Surrogate-model predictions

estimated r2SCAN+rVV10 run on Nb(100)/ZnV2O6(10-1) (remark: this method failed a lab check: work of separation) finished: work of separation per unit area = 3.29 J m-2
estimated r2SCAN+rVV10 run on Cr5B3(101)/CrO2(110) finished: work of separation per unit area = 3.1 J m-2
estimated r2SCAN+rVV10 run on SrSb2O6(11-20)/monoclinic Al2O3(100) finished: work of separation per unit area = 1.63 J m-2
estimated r2SCAN+rVV10 run on Cmc21 MoP2(010) on Pnma TiB(001) finished: work of separation per unit area = 2.88 J m-2
estimated r2SCAN+rVV10 run on bcc W(110)/WSi2(101) finished: work of separation per unit area = 4.57 J m-2
estimated r2SCAN+rVV10 run on MgF2(110)/CuInTe2(001) finished: work of separation per unit area = 0.38 J m-2
estimated r2SCAN+rVV10 run on Sr(001) on a Sr-terminated SrMoO3(001) (cubic perovskite type) substrate (remark: this method has passed no lab check, and failed one on pairs that react) finished: interface separation energy = 0.68 J m-2
estimated r2SCAN+rVV10 run on In(110)/V3Sb(100) finished: work of separation per unit area = 2.6 J m-2
estimated r2SCAN+rVV10 run on PrCd(111)/V3Ge(100) finished: work of separation per unit area = 2.72 J m-2
estimated r2SCAN+rVV10 run on TaSb2(001)/BeAl2O4(100) (remark: this method failed a lab check: work of separation) finished: work of separation per unit area = 1.73 J m-2
estimated r2SCAN+rVV10 run on Zr5Te6(10-10)/MoO3(100) (remark: this method failed a lab check: work of separation) finished: work of separation per unit area = 1.61 J m-2
estimated r2SCAN+rVV10 run on CaF2(111)/Al6Ge5(11-20) finished: work of separation per unit area = 0.64 J m-2